All results below come from a machine-learned surrogate that estimates what the named method would give; none is a calculation or measurement. Some random noise has been added.

System: interstitial Nb next to interstitial Ta in ceria (CeO2) (Fm-3m); functional: ML-predicted HSE06; binding energy (positive if they attract) (between neutral defects): about 0.2 eV.
If you need the interface segregation energy for a single zinc atom replacing Ge at the Hf₂Si/Ge (100) interface (remark: an idealized interface), ML-predicted r2SCAN gives about -1.73 eV.
When Bᵢ–Nb_Si in silicon is treated with ML-predicted HSE06, the pair binding energy for neutral pair from neutral constituents (positive = bound) is 2.2 eV.
The ML-predicted r2SCAN result for the segregation energy per dopant atom of an extra palladium atom between lattice sites at the interface of Si (111) with an overlayer of LaSe (remark: an idealized interface) is about -1.45 eV.
This section concerns copper replacing germanium neighboring niobium replacing germanium in zinc-blende Si0.5Ge0.5 (compositionally ordered alloy), whose pair binding energy (positive if bound) for neutral defects in ML-predicted HSE06 is 0.8 eV.
Checked the ML-predicted r2SCAN interface segregation energy (referenced to the dopant inside the semiconductor, negative if the best interface site attracts it) for the Mn₅Ge₃ (Mn5Si3 type)/SiGe (110) heterointerface hosting aluminum at a site normally held by Si (remark: an idealized interface) and got about -0.9 eV.
Property: relaxed work of separation; system: Na (110) deposited over 6.6e14 manganese atoms per square centimetre on BaO (001) (remark: not checked against measurements); ML-predicted r2SCAN value: about 0.66 J/m².
Result for the Ni (001)/N-terminated ε-TaN-type TaN (11-21) stack with chromium at 1/4 monolayer coverage between the layers (remark: not checked against measurements), ML-predicted r2SCAN level, work of separation after relaxation: 3.0 J/m².
With exchange and correlation described by ML-predicted r2SCAN, the relaxed separation work for Zn (0001)/LaScO₃ (100) with 12.4 atoms of chlorine per square nanometre between film and substrate (remark: not checked against measurements) is 1.07 J/m².
Within the ML-predicted HSE06 approximation, the E<sub>b</sub> (positive means attraction) for neutral defects for a substitutional F impurity complexed with a substitutional Ga impurity in silicon (Si) takes the value 2.3 eV.
The ML-predicted r2SCAN functional places the interfacial work of separation (both surfaces relaxed, impurity retained by the one that binds it more strongly) for the Sn (100)/LaGaO₃ (120) junction incorporating carbon at a dose of 4.1e14 cm^-2 (remark: not checked against measurements) at 0.1 J/m².
